compound & space group & method & result \\
\hline
C6H6BFO2(10-2) surface & No. 14 & ML-DFT-r2SCAN & ionization energy 6.1 eV \\
Ag7O2(PO4) & No. 4 & ML-DFT-r2SCAN & estimated band gap 0.5 eV \\
Ge4TeSe3 & Pmn21 & ML-r2SCAN+rVV10 & mean linear thermal expansion at 300 K 15 ppm/K \\
ScZnCu2Pd2 & No. 11 & ML-DFT (LDA) & bulk modulus 160 GPa \\